Rough figures, taken from calculations and perturbed at random

- ZnGaInO₄ (P2/m), Sn-on-In substitution adjacent to a N-on-O substitution (Sn_In–N_O), ordered alloy structure: approximate HSE06 transition level above valence band (+1/0) 0.61 eV
- wurtzite GaN (P63mc), B on Ga's site next to interstitial Ga: approximate HSE06 (remark: the host may rearrange around B_Ga–Ga_i(-1)) transition level above valence band (0/-1) 3.37 eV
- β-Ga2O3 (C2/m), N on O's site next to Ti on Ga's site: approximate HSE06 transition level above valence band (+1/0) 1.92 eV
- 4H-SiC (P6₃mc), interstitial O adjacent to an O-on-C substitution (Oᵢ–O_C): approximate HSE06 transition level above valence band (+2/0) -0.01 eV
- beta-Si₃N₄, antisite Si on the N sublattice adjacent to an O-on-N substitution (Si_N–O_N): approximate HSE06 transition level above valence band (0/-1) 3.87 eV
- bixbyite In2O3 (Ia-3), C on O's site next to interstitial H: approximate HSE06 (remark: C_O–H_i(+7) may not be converged; the host may rearrange around C_O–H_i(+5); C_O–H_i(+5) may not be converged) transition level above valence band (+7/+5) 1.32 eV
- α-Al₂O₃ (R-3c), F-on-O substitution adjacent to a C-on-O substitution (F_O–C_O): approximate HSE06 transition level above valence band (+3/+2) 2.18 eV
- monoclinic HfO₂, C-on-O substitution adjacent to a C-on-O substitution (C_O–C_O): approximate HSE06 (remark: a level of C_O–C_O may be missing) transition level above valence band (+1/0) 3.05 eV